gallium telluride (P6$_3$/mmc), strontium interstitial, Δμ at the growth limit of lowest defect ΔH$_f$; ML-r²SCAN+rVV10 with HSE06 band edges (remark: further charges may be stable); formation energy with Fermi level in mid gap 2.3 eV
CuZn$_2$BS$_4$ (I-42m), boron-on-zinc antisite, Δμ at the growth limit of lowest defect ΔH$_f$; ML-r²SCAN with HSE06 band edges (remark: further charges may be stable); formation energy with Fermi level in mid gap 1.6 eV
Rb$_4$Th$_2$(P$_2$Se$_6$)$_3$ (P-1), tantalum atom occupying a selenium lattice site, Δμ at the growth limit of lowest defect ΔH$_f$; ML-r²SCAN+rVV10 with HSE06 band edges (remark: further charges may be stable); formation energy with Fermi level in mid gap 4.3 eV
ZnTeF$_6$ (R-3), fluorine monovacancy, Δμ at the growth limit of lowest defect ΔH$_f$; ML-r²SCAN with HSE06 band edges (remark: further charges may be stable); formation energy with Fermi level in mid gap 1.1 eV
Hf$_2$N$_2$Se (Immm), nitrogen self-interstitial, Δμ at the growth limit of lowest defect ΔH$_f$; ML-r²SCAN with HSE06 band edges (remark: further charges may be stable); formation energy with Fermi level in mid gap 3.0 eV
Ca$_4$N$_2$Se (Cmcm), nitrogen monovacancy, Δμ at the growth limit of lowest defect ΔH$_f$; ML-r²SCAN with HSE06 band edges (remark: further charges may be stable); formation energy with Fermi level in mid gap -0.2 eV
FeTe2 (Pnnm), Ca on Fe's site; an ML model of the study of a defect (r²SCAN, against HSE06's band edges) (remark: further charges may be stable); defect's formation energy in mid-gap, under the growth that favours it 2.7 eV
Be$_2$SnGeP$_4$ (P-4m2), zinc atom occupying a beryllium lattice site, Δμ at the growth limit of lowest defect ΔH$_f$; ML-r²SCAN with HSE06 band edges (remark: further charges may be stable); formation energy with Fermi level in mid gap 0.1 eV
KSb$_5$S$_8$ (Pc), potassium monovacancy, Δμ at the growth limit of lowest defect ΔH$_f$; ML-r²SCAN+rVV10 with HSE06 band edges (remark: further charges may be stable); formation energy with Fermi level in mid gap 0.2 eV
Ag$_3$Cu$_3$P$_2$S$_8$ (P1), oxygen atom occupying a sulfur lattice site, Δμ at the growth limit of lowest defect ΔH$_f$; ML-r²SCAN with HSE06 band edges (remark: further charges may be stable); formation energy with Fermi level in mid gap 0.5 eV
magnesium beryllium telluride MgBe$_3$Te$_4$ (Pmn2$_1$), tellurium self-interstitial, Δμ at the growth limit of lowest defect ΔH$_f$; ML-r²SCAN+rVV10 with HSE06 band edges (remark: further charges may be stable); formation energy with Fermi level in mid gap 2.6 eV
gallium aluminum oxide GaAl$_7$O$_{12}$ (R-3), zinc atom occupying a gallium lattice site; an ML model of the study of a defect (r²SCAN, against HSE06's band edges, with one trapped carrier's self-interaction removed) (remark: further charges may be stable); defect's formation energy in mid-gap, under the growth that favours it -0.1 eV
barium strontium fluoride BaSr$_2$F$_6$ (I4/mmm), lanthanum atom occupying a barium lattice site, Δμ at the growth limit of lowest defect ΔH$_f$; ML-r²SCAN with HSE06 band edges (remark: further charges may be stable); formation energy with Fermi level in mid gap -2.7 eV
hafnium tin oxide Hf$_7$SnO$_{16}$ (P2), tungsten atom occupying a hafnium lattice site, Δμ at the growth limit of lowest defect ΔH$_f$; ML-r²SCAN with HSE06 band edges (remark: further charges may be stable); formation energy with Fermi level in mid gap 0.6 eV
AgHg2AlTe4 (I-42m), La on Hg's site, in the growth that favours it most; ML-r²SCAN+rVV10 with HSE06 band edges (remark: further charges may be stable); formation energy with Fermi level in mid gap 1.4 eV
tetragonal ZrBa6GeS13 (I-4), Mn substitutional on Ge, in the growth limit that most favours this defect; ML-r²SCAN with HSE06 band edges (remark: further charges may be stable); formation energy with Fermi level in mid gap 0.3 eV
Ti$_7$GeO$_{16}$ (C2/m), hydrogen interstitial; an ML model of the study of a defect (r²SCAN, against HSE06's band edges) (remark: further charges may be stable); defect's formation energy in mid-gap, under the growth that favours it -0.5 eV
Ca$_2$SnSiAs$_4$ (I-4), calcium-on-tin antisite, Δμ at the growth limit of lowest defect ΔH$_f$; ML-r²SCAN+rVV10 with HSE06 band edges (remark: further charges may be stable); formation energy with Fermi level in mid gap 1.7 eV
Ga$_2$TeSe$_2$ (I4$_1$md), arsenic atom occupying a selenium lattice site, Δμ at the growth limit of lowest defect ΔH$_f$; ML-r²SCAN+rVV10 with HSE06 band edges (remark: further charges may be stable); formation energy with Fermi level in mid gap 0.6 eV
calcium carbonate (Pnma), fluorine interstitial; an ML model of the study of a defect (r²SCAN, against HSE06's band edges) (remark: further charges may be stable); defect's formation energy in mid-gap, under the growth that favours it 0.9 eV
magnesium beryllium tin arsenide MgBeSn$_2$As$_4$ (I-4), lithium atom occupying a beryllium lattice site, Δμ at the growth limit of lowest defect ΔH$_f$; ML-r²SCAN+rVV10 with HSE06 band edges (remark: further charges may be stable); formation energy with Fermi level in mid gap 0.4 eV
Sm$_3$CuSiGe$_6$N$_{13}$ (P1), fluorine interstitial, Δμ at the growth limit of lowest defect ΔH$_f$; ML-r²SCAN with HSE06 band edges (remark: further charges may be stable); formation energy with Fermi level in mid gap 2.3 eV
MoWSe2S2 (Pmmm), N on S's site, in the growth that favours it most; ML-r²SCAN+rVV10 with HSE06 band edges (remark: further charges may be stable); formation energy with Fermi level in mid gap 1.4 eV
zinc gallium nitride Zn$_3$GaN$_3$ (Pca2$_1$), gallium monovacancy, Δμ at the growth limit of lowest defect ΔH$_f$; ML-r²SCAN with HSE06 band edges (remark: further charges may be stable); formation energy with Fermi level in mid gap 4.0 eV